The following values are all machine-learning estimates of the named functional's results, rather than calculations or measurements. Some random noise has been added.

If you need the association energy for neutral pair from neutral constituents (energy cost of separating the pair) for a complex of interstitial niobium and gold substituting for nitrogen in orthorhombic Si₂N₂O (#36), ML-predicted HSE06 hybrid DFT gives about 2.2 eV.
Based on ML-predicted HSE06 hybrid DFT, the binding energy (positive if they attract) (between neutral defects) for the (Cl_O + Cl_i) complex in cubic scandium oxide (Ia-3, #206) is estimated at 3.16 eV.
The binding energy (positive if they attract) (between neutral defects) obtained with ML-predicted HSE06 hybrid DFT for Na on Ga's site next to interstitial O in zinc-blende GaSb (F-43m) is 0.9 eV.
The entry for Ta on Si's site next to interstitial Mn in 4H-SiC (P63mc) records the ML-predicted HSE06 hybrid DFT pairing energy for neutral pair from neutral constituents (isolated defects minus complex) as 1.04 eV.
The short answer is that the ML-predicted HSE06 hybrid DFT binding energy of the complex (neutral defects, positive = bound) for the (V_S–Pd_i) defect complex in 2H-WS2 is 2.5 eV.
The ML-predicted HSE06 hybrid DFT binding energy Eb (energy released on pairing) for neutral defects for B on Zr's site next to interstitial Hf in ZrSiO4 (I41/amd) is 9.5 eV.
ML-predicted HSE06 hybrid DFT puts the binding energy for neutral defects (positive if bound) for the iron–tellurium complex (Fe_{i}–Te_{P}) in InP at 0.8 eV.
For the Sb–Li complex (Sb(O)–Liᵢ) in rhombohedral lanthanum aluminium oxide (R3̄c), we find the ML-predicted HSE06 hybrid DFT binding energy (positive if they attract) (between neutral defects) to be 3.1 eV.
